Within ML-r2SCAN+rVV10, the (20-1) monoclinic Rb2NiGe3Se6 surface [P2_1, #4] is found to have an ionization potential of 4.29 eV.
the (001) orthorhombic SiOS surface [Pnma, #62] was studied in ML-r²SCAN, where its ionization potential equals 7.01 eV.
Within ML-r2SCAN+U+rVV10, the (001) surface of ZnNi3O4 [Pnna] is found to have an ionization potential of 5.03 eV.
the (010) orthorhombic CuHg2InS4 surface [Pmn2_1, #31] was studied in ML-r²SCAN, where its ionization potential equals 5.30 eV.
the (001) orthorhombic RbTiNbO5 surface [Pnma, #62] was studied in ML-r²SCAN, where its ionization potential equals 5.64 eV.
Within ML-r²SCAN, the (100) tetragonal YAsO4 surface [I4_1/amd, #141] is found to have an ionization potential of 7.80 eV.
the (010) monoclinic K3Mg6AlGa2F24 surface [Pm, #6] was studied in ML-r²SCAN, where its ionization potential equals 8.40 eV.
the (100) orthorhombic ZnWN2 surface [Pnnm, #58] was studied in ML-r²SCAN, where its ionization potential equals 3.82 eV.
Within ML-r²SCAN, the (10-1) monoclinic Be15Te4S11 surface [P2_1, #4] is found to have an ionization potential of 6.01 eV.
Within ML-r²SCAN, the (011) orthorhombic KTa3O8 surface [Ibam, #72] is found to have an ionization potential of 6.80 eV.
Within ML-r²SCAN, the (0001) surface of ScAsO3 [R-3] is found to have an ionization potential of 6.15 eV.
The (01-12) surface of AgTaO3 [R-3c] was studied in ML-r2SCAN+U+rVV10, where its ionization potential equals 6.09 eV.
the (010) monoclinic SB2O6 surface [P2/c, #13] was studied in ML-r2SCAN+U+rVV10, where its ionization potential equals 8.74 eV.
the (100) orthorhombic KSrBiMoO6 surface [Pna2_1, #33] was studied in ML-r²SCAN, where its ionization potential equals 6.23 eV.
The (312) surface of KIn3Se4 [I422] was studied in ML-r²SCAN, where its ionization potential equals 4.99 eV.
the (100) orthorhombic KGe2N3 surface [Cmc2_1, #36] was studied in ML-r²SCAN, where its ionization potential equals 3.81 eV.
the (101) tetragonal Ge2Se surface [P4_2/mnm, #136] was studied in ML-r2SCAN+rVV10, where its ionization potential equals 4.84 eV.
Within ML-r2SCAN+rVV10, the (110) tetragonal ZrSi3O8 surface [I-42d, #122] is found to have an ionization potential of 7.90 eV.
Within ML-r²SCAN, the (11-1) surface of LiRh4In3W8O32 [P-1] is found to have an ionization potential of 5.84 eV.
Within ML-r²SCAN, the (110) surface of CaAlNbO5 [C2/c] is found to have an ionization potential of 6.65 eV.
Within ML-r2SCAN+rVV10, the (010) monoclinic Cs3Mg2VS6 surface [C2/c, #15] is found to have an ionization potential of 4.32 eV.
the (102) tetragonal CaSiAs2 surface [I-42d, #122] was studied in ML-r2SCAN+rVV10, where its ionization potential equals 4.48 eV.
The (100) surface of LaAsP4 [P21/m] was studied in ML-r²SCAN, where its ionization potential equals 4.22 eV.
Within ML-r²SCAN, the (100) cubic HgCr2S4 surface [Fd-3m, #227] is found to have an ionization potential of 5.51 eV.